Machine-learned estimates follow: all values approximate what the named method would give, and none is a calculation or measurement. Some random noise has been added.

Next is the Se_Si substitutional defect at the amorphous Ho2Si2O7/Si(001) interface (remark: an idealized interface; a learned potential made the glass), where ML-predicted r2SCAN puts the minimum segregation energy (interface minus semiconductor interior, at the most favourable site) at -1.4 eV.
For an extra W atom between lattice sites at the Ge(111) face beneath a layer of TaNi2 (remark: an idealized interface), ML-predicted r2SCAN gives the best-site segregation energy as about -3.9 eV.
ML-predicted r2SCAN | the Ta_i defect placed at the Tl-on-Si(001) interface (remark: an idealized interface) | interfacial dopant segregation energy | -1.3 eV
ML-predicted r2SCAN | Ni at an interstitial site at the Ge(110) face beneath a layer of Ni3Si (remark: an idealized interface) | interface segregation energy (lowest-energy interface site minus semiconductor bulk site) | -1.5 eV
With ML-predicted r2SCAN, the segregation energy (energy change on moving the dopant from inside the semiconductor to its most stable interface site) for Mg on the Si sublattice located at the Si(001)/Pd5B2 boundary (remark: an idealized interface) is -3.4 eV.
We report the ML-predicted r2SCAN dopant segregation energy for substitutional B at the interface that Si(111) forms with Pb (remark: an idealized interface) as -0.5 eV.
When an interface between ScZn and Si(001) containing the Ge-on-Si substitution (remark: an idealized interface) is treated with ML-predicted r2SCAN, the bulk-to-interface transfer energy (dopant energy at the best interface site minus that in the semiconductor) is -0.6 eV.
If ML-predicted r2SCAN is used for an interstitial vanadium atom at the junction of NbCo2Ga (relaxed from COD 1524143) and Si(001) (remark: an idealized interface), the resulting segregation energy (negative when the best interface site is more stable than a site inside the semiconductor) is -1.9 eV.
The predicted segregation energy per atom (most stable interface position minus a position inside the semiconductor) for an extra N atom between lattice sites located at the Si(001)/NbS boundary (remark: an idealized interface), using ML-predicted r2SCAN, is -1.38 eV.
Within ML-predicted r2SCAN, the energy of segregation (dopant at the optimal interface site minus dopant in the semiconductor) for the Mg/Si(001) interface with interstitial Co (remark: an idealized interface) comes to -2.0 eV.
The segregation energy (dopant energy at the best interface site minus that inside the semiconductor) for a single Pt interstitial located at the SiGe(110)/IrSi boundary (remark: an idealized interface), according to ML-predicted r2SCAN, is about -1.6 eV.
The table lists the ML-predicted r2SCAN segregation energy (dopant energy at the best interface site minus that inside the semiconductor) for a single Ag interstitial at the interface of IrSi on SiGe(001) (remark: an idealized interface) as about -1.8 eV.
Within ML-predicted r2SCAN, the energy of segregation (dopant at the optimal interface site minus dopant in the semiconductor) for Er5Si3 on Ge(111) with one Cu atom in an interstitial position at the interface (remark: an idealized interface) comes to -1.9 eV.
The ML-predicted r2SCAN data give the dopant segregation energy (best interface site relative to the semiconductor interior, negative if the interface is preferred) for a single Hf interstitial at the interface of Ti3Rh5 on Si(111) (remark: an idealized interface) as -3.2 eV.
The predicted solute segregation energy (energy with the dopant at its preferred interface site less that with it in the semiconductor) for As on a host lattice site at the boundary between Si(110) and a film of Nb3Pt (relaxed from COD 1538015) (remark: an idealized interface), using ML-predicted r2SCAN, is -0.46 eV.
System: an extra Cu atom between lattice sites located at the SiGe(001)/C49-TiSi2 boundary (remark: an idealized interface); functional: ML-predicted r2SCAN; minimum segregation energy (interface minus semiconductor interior, at the most favourable site): about -1.5 eV.
Applied to an interface between TiNiGa and Ge(110) containing the Ag_i defect (remark: an idealized interface), ML-predicted r2SCAN gives the dopant segregation energy (best interface site relative to the semiconductor interior, negative if the interface is preferred) as -1.7 eV.
